# Properties predicted by machine learning

[ML-r2SCAN+rVV10 with HSE06 band edges] F-43m BP(100) on Fm-3m NaBr(100): valence-band offset (BP minus NaBr) = 1.25 eV
[an ML model of a dielectric-dependent hybrid + SOC] Ba0.5Sr0.5HfO3/BaSnO3, pseudomorphic on KTa0.5Nb0.5O3(001) (remark: this method failed a lab check): conduction-band offset (BaSnO3 minus Ba0.5Sr0.5HfO3) = -2.57 eV
[ML-r2SCAN+rVV10 with HSE06 band edges] Ge(110) with a ZnAl2Se4(100) overlayer: valence-band offset (ZnAl2Se4 minus Ge) = -1.76 eV
[ML-r2SCAN+rVV10] C10H12N2O6S2 (P21/c): average electron effective mass = 4.9 m₀
[ML-r2SCAN+rVV10] SrHfSi2O7 (No. 14): shear modulus μ = 58 GPa
[ML-r2SCAN] Cu5Ge2Te7(31-1) (No. 5): surface energy per unit area = 0.39 J m-2
[ML-HSE06] Mg5ZrBr5Cl3 (No. 146): predicted band-gap energy = 1.30 eV
[ML-HSE06] Bi10Mo3O24 (No. 5), hydrogen interstitial defect (remark: further charges may be stable): ε(0/-) − Ev = 3.28 eV
[ML-r2SCAN+rVV10] Pt(100) deposited on RuB2(100) (remark: this method failed a lab check): work of separation = 4.69 J m-2
[ML-r2SCAN+rVV10 with HSE06 band edges] Ta3Al2C(100) deposited on hexagonal GaN(0001)A (remark: this method failed a lab check): electron Schottky barrier = 1.00 eV
[ML-r2SCAN+rVV10] BeGe2P2 (No. 141): shear modulus μ = 63 GPa
[ML-r2SCAN] K2V3S8 (No. 100): shear modulus μ = 8.9 GPa
[an ML model of a dielectric-dependent hybrid + SOC] BaSnO3/Ba0.5Sr0.5Zr0.25Sn0.75O3, pseudomorphic on Ba0.5Ca0.5HfO3(001) (remark: this method failed a lab check): valence-band offset (BaSnO3 minus Ba0.5Sr0.5Zr0.25Sn0.75O3) = 0.04 eV
[ML-r2SCAN with HSE06's shift] a-Y–Si–Zr–O (20.2 at.% Y, 9.9 at.% Si, 6.6 at.% Zr and 63.3 at.% O) (remark: a learned potential made the glass; this method failed a lab check): predicted Eg (Tauc) = 5.60 eV
[an ML model of a learned potential] amorphous V76Mg24 oxynitride with 32% N: dens. = 4.31 g cm⁻³
[ML-r2SCAN] Y5Sn3/InGaAs2(110): interfacial energy per unit area (γ_int) = -1.08 J m-2